These calculated values have been blurred a little, so none is exact.

Evaluating the segregation energy at the most favorable site for hafnium in tantalum at 800 K with approximate r²SCAN gives about -0.46 eV.
The entry for sulfur in copper at 800 K records the approximate r²SCAN segregation energy at the most favorable site as -1.03 eV.
[approximate r²SCAN] The segregation energy at the most favorable site for silicon in aluminum at 650 K is about -0.39 eV.
The predicted segregation energy at the most favorable site for B in Rh at 700 K, using approximate r²SCAN, is -0.83 eV.
For Au solute in hcp Co at 650 K, the approximate r²SCAN segregation energy at the most favorable site is about -0.40 eV.
Next is O in Rh at 500 K, where approximate r²SCAN puts the segregation energy at the most favorable site at about -1.4 eV.
Approximate r²SCAN predicts the segregation energy at the most favorable site for phosphorus in rhodium at 800 K to be about -1.72 eV.
Density functional theory with approximate r²SCAN puts the segregation energy at the most favorable site for yttrium in cobalt at 450 K at -2.96 eV.
With exchange and correlation described by approximate r²SCAN, the segregation energy at the most favorable site for palladium in iridium at 500 K is about -0.52 eV.
The approximate r²SCAN number for the segregation energy at the most favorable site of Al in Ta at 800 K is about -0.96 eV.
Based on approximate r²SCAN, the segregation energy at the most favorable site for Nb in Rh at 650 K is estimated at -0.53 eV.
The approximate r²SCAN segregation energy at the most favorable site for Tc in Al at 450 K is -0.41 eV.
In approximate r²SCAN, the segregation energy at the most favorable site associated with In in hcp Co at 600 K is about -0.75 eV.
The approximate r²SCAN number for the segregation energy at the most favorable site of Pt in Al at 500 K is about -0.8 eV.
For the segregation energy at the most favorable site of strontium in tungsten at 850 K, approximate r²SCAN yields -3.2 eV.
For Sb in Cu at 600 K, we find the approximate r²SCAN segregation energy at the most favorable site to be -1.17 eV.
In approximate r²SCAN, the segregation energy at the most favorable site associated with osmium in tungsten at 750 K is -1.54 eV.
